# Properties predicted by machine learning for known or invented materials

| compound | method | specific mass [g/cc] |
|---|---|---|
| a-TiO2-Al2O3-La2O3-SiO2 (19.9 mol% Al2O3, 8.3 mol% La2O3 and 5.1 mol% SiO2, balance TiO2) | an ML model of a learned potential | 4.29 |
| amorphous As84Y16 oxynitride with 32% N | an ML model of a learned potential | 4.33 |
| a-Si0.76Ta0.24OxNy (N/(N+O) = 0.4) | an ML model of a learned potential | 4.05 |
| a-SiO2-TiO2-Sc2O3 (28.9 mol% TiO2 and 7 mol% Sc2O3, balance SiO2) | an ML model of a learned potential | 2.70 |
| a-Y2O3-SiO2-Ta2O5 (32.6 mol% Y2O3 and 15.6 mol% Ta2O5, balance SiO2) | an ML model of a learned potential | 4.91 |
| amorphous La52Si30Ta18 oxide | an ML model of a learned potential | 5.63 |
| a-Ga11Ge29Se51Te9 | an ML model of a learned potential | 4.62 |
| a-Si0.48La0.35Ta0.17OxNy (N/(N+O) = 0.32) | an ML model of a learned potential | 5.24 |
| a-Si0.69Al0.31OxNy (N/(N+O) = 0.32) | an ML model of a learned potential | 2.68 |
| amorphous Ga17Si4S27Se52 | an ML model of a learned potential | 3.63 |
| a-Si0.81Mg0.19OxNy (N/(N+O) = 0.12) | an ML model of a learned potential | 2.44 |
| a-Ge37S8Se55 | an ML model of a learned potential | 4.14 |